Machine-learning estimates, not calculations

We ran estimated r2SCAN+rVV10 on a Fe (110)/bcc W (111) junction and found that its work of separation is 4.85 J/m².
We ran estimated r2SCAN+rVV10 on a hexagonal CdSe (10-10)/AuBr (001) junction and found that its work of separation is 0.23 J/m².
We ran estimated r2SCAN+rVV10 on a ScAl₃ (100)/TiAl (110) junction and found that its work of separation is 3.94 J/m².
We ran estimated r2SCAN+rVV10 on a MgPd (110)/HoTl (110) junction and found that its work of separation is 2.12 J/m².
We ran estimated r2SCAN+rVV10 on a TiSi₂ (001) (Fddd)/Ti₃AlN (100) junction and found that its work of separation is 3.41 J/m².
We ran estimated r2SCAN+rVV10 on a Nb₃Au (110)/HgCdTe₂ (100) [zincblende (110)] junction (remark: this method failed a lab check: work of separation) and found that its work of separation is 2.36 J/m².
When a Xe (111)/TmNiSb (110) junction is calculated with estimated r2SCAN+rVV10, the work of separation is 0.3 J/m².
We ran estimated r2SCAN+rVV10 on a ScAuSn (110)/BP (110) junction and found that its work of separation is 1.9 J/m².
We ran estimated r2SCAN+rVV10 on an YB₂ (10-11)/TaNi₃ (001) junction and found that its work of separation is 3.51 J/m².
When the interface between CoAl (110) and B-terminated VB₂ (0001) is calculated with estimated r2SCAN+rVV10 (remark: this method has passed no lab check, and failed one on pairs that react), the work of separation is 4.07 J/m².
We ran estimated r2SCAN+rVV10 on I4/mcm Hf2Si(101) on I4/m Ti4O5(100) and found that its work of separation is 3.05 J/m².
When a LiGa (111)/CuSe₂ (010) junction is calculated with estimated r2SCAN+rVV10, the work of separation is 1.75 J/m².
When an AuSn (10-10)/Zr₂Si (101) junction is calculated with estimated r2SCAN+rVV10, the work of separation is 2.66 J/m².
When a Ta₂C (0001)/Mn₂Au (110) junction is calculated with estimated r2SCAN+rVV10, the work of separation is 4 J/m².
We ran estimated r2SCAN+rVV10 on R-3c AlF3(10-14) on Fm-3m Na2Se(110) and found that its work of separation is 1.02 J/m².
When P63/mmc Sr(10-11) on Fm-3m CaF2(111) is calculated with estimated r2SCAN+rVV10 (remark: this method failed a lab check: work of separation), the work of separation is 0.35 J/m².
When P4/mbm V3B2(100) on Pnma MgB4(001) is calculated with estimated r2SCAN+rVV10 (remark: this method failed a lab check: work of separation), the work of separation is 4.54 J/m².
We ran estimated r2SCAN+rVV10 on a ZrRh₃ (111)/Te₂O₅ (001) junction (remark: this method failed a lab check: work of separation) and found that its work of separation is 1.99 J/m².
We ran estimated r2SCAN+rVV10 on the interface between Fe (110) and rutile-structured GeO₂ (101) (remark: this method failed a lab check: a work of adhesion's change between two substrates) and found that its work of separation is 2.53 J/m².
When I41/a SrWO4(001) on Pm-3m TlBr(110) is calculated with estimated r2SCAN+rVV10, the work of separation is 0.36 J/m².
When a FePt (101)/CrSBr (001) junction is calculated with estimated r2SCAN+rVV10 (remark: this method failed a lab check: work of separation), the work of separation is 0.32 J/m².
We ran estimated r2SCAN+rVV10 on the interface between Ta (110) and CaWO₄ (112) (remark: this method failed a lab check: a work of adhesion's change between two substrates) and found that its work of separation is 1.8 J/m².
When a CrB (111)/hexagonal NbN (10-10) junction is calculated with estimated r2SCAN+rVV10, the work of separation is 2.72 J/m².
When a FeAl₆ (111)/CaMoO₄ (112) junction is calculated with estimated r2SCAN+rVV10 (remark: this method failed a lab check: work of separation), the work of separation is 1.12 J/m².